Within ML-RPBE, a rhombohedral Cu2O3(01-12) slab (No. 167) is found to have a hydrogen adsorption energy calculated with the RPBE functional of -1.65 eV.
Within an ML model of the study of adsorption in HSE06 (starting from r2SCAN's structures), a rhombohedral ScIn7O12(11-20) slab (No. 148) is found to have an energy of adsorption of NH3 from the Heyd–Scuseria–Ernzerhof (HSE06) functional of -1.25 eV.
Within ML-r2SCAN, a cubic Ho3Co4Ga4(110) slab (No. 217) is found to have a r²SCAN ΔE_ads(F) of -2.79 eV.
Within ML-RPBE, the (221) surface of Fe3Ni5 (Cmmm) is found to have a hydrogen adsorption energy calculated with the RPBE functional of -0.47 eV.
Within ML-r2SCAN, a monoclinic Ba3Ta2Ga15Cu7F2(110) slab (No. 11) is found to have a CO adsorption energy using the regularized-restored SCAN (r²SCAN) functional of -1.48 eV.
Within ML-RPBE, a tetragonal Hg2PoSe(102) slab (No. 122) is found to have a hydrogen adsorption energy calculated with the RPBE functional of 0.59 eV.
Within an ML model of the study of adsorption in HSE06+D4 (starting from r2SCAN's structures), a monoclinic Ti47VBeGe47(101) slab (No. 6) is found to have an energy of adsorption of CO from the D4-corrected HSE06 hybrid functional of -2.12 eV.
a monoclinic Co2SeS3(100) slab (No. 4) was studied in ML-RPBE, where its hydrogen adsorption energy calculated with the RPBE functional equals 0.03 eV.
Within ML-RPBE, a trigonal YAgZnP2(11-20) slab (No. 156) is found to have a carbon adsorption energy calculated with the RPBE functional of 3.81 eV.
a monoclinic FrK2PtO2(20-1) slab (No. 12) was studied in ML-r2SCAN, where its r²SCAN ΔE_ads(C) equals 3.78 eV.
Within ML-r2SCAN, the (10-14) surface of Zr2BN (R-3m) is found to have a r²SCAN ΔE_ads(O) of -2.06 eV.
a hexagonal ZrNiGa(11-21) slab (No. 189) was studied in ML-RPBE, where its hydrogen adsorption energy calculated with the RPBE functional equals -0.88 eV.